{"formula": "Hf₃Pd₉Pt₂", "sg": "#225", "xc": "ML-r²SCAN", "estimated band gap [eV]": 0.00}
{"formula": "CsCoI₃", "sg": "#194", "xc": "ML-HSE", "estimated band gap [eV]": 2.82}
{"formula": "melt-quenched amorphous Se₀.₅₁As₀.₂₅Si₀.₂Sb₀.₀₄", "xc": "ML-r2SCAN+rVV10", "remark": "a learned potential made the glass", "density [g/cm³]": 3.85}
{"formula": "melt-quenched amorphous As₀.₃₉S₀.₂₉Se₀.₁₉Sb₀.₁₃", "xc": "ML-r2SCAN with HSE06's shift", "remark": "a learned potential made the glass; this method failed a lab check", "estimated Tauc gap [eV]": 1.51}
{"formula": "TlF₂", "sg": "#64", "case": "at 300 K", "xc": "ML-r2SCAN+rVV10", "isotopically pure lattice thermal conductivity [W/(m K)]": 0.98}
{"formula": "MgCdTe2", "sg": "Cm", "xc": "ML-r2SCAN+rVV10", "remark": "without LO-TO splitting", "highest zone-center phonon [cm⁻¹]": 259}
{"formula": "YGe contact on SiGe (001)", "xc": "ML-r²SCAN", "interface energy [J/m²]": 0.75}
{"formula": "SrCa2P2", "sg": "P-3m1", "case": "Na on Ca's site", "xc": "ML-r2SCAN+rVV10 with HSE06 band edges", "remark": "further charges may be stable", "transition level above valence band (0/-1) [eV]": 0.36}